Machine-learning estimates, not calculations

1. P4/mcc NbTe4(111) on P-3m1 HfS2(0001): surrogate r2SCAN+rVV10 (remark: this method failed a lab check: work of separation) separation work 0.21 J/m2
2. P63/mmc Er(10-10) on Pnma IrSi(011): surrogate r2SCAN+rVV10 separation work 4.27 J/m2
3. D03 Fe3Al(111)/cubic GaAs(111)A stack: surrogate r2SCAN+rVV10 (remark: this method failed a lab check: work of separation) separation work 2.68 J/m2
4. rhombohedral PdCoO2(01-12)/half-Heusler YNiSb(110) stack: surrogate r2SCAN+rVV10 (remark: this method failed a lab check: work of separation) separation work 2.67 J/m2
5. CsCl-type NdCd(111)/bcc W(111) stack: surrogate r2SCAN+rVV10 separation work 3.37 J/m2
6. C15 NdPt2(110)/cubic SiGe(110) stack: surrogate r2SCAN+rVV10 (remark: this method failed a lab check: work of separation) separation work 2.99 J/m2
7. cubic Ir(110)/tetragonal Nb5Te4(100) stack: surrogate r2SCAN+rVV10 separation work 1.93 J/m2
8. Imm2 SrSi6N8(100) on P2/c MgWO4(010): surrogate r2SCAN+rVV10 separation work 1.91 J/m2
9. anti-ThCr2Si2-type La2BiO2(103)/hexagonal ScB2(10-11) stack: surrogate r2SCAN+rVV10 separation work 1.81 J/m2
10. P6/mmm YCu5(0001) on Pmmn Cu3Al(001): surrogate r2SCAN+rVV10 separation work 3.34 J/m2
11. I4/mmm In(001) on Cmcm Pd3S(111): surrogate r2SCAN+rVV10 separation work 2.86 J/m2
12. Fm-3m Co2MnSi(110) on P21212 Pd7Se4(100): surrogate r2SCAN+rVV10 separation work 2.79 J/m2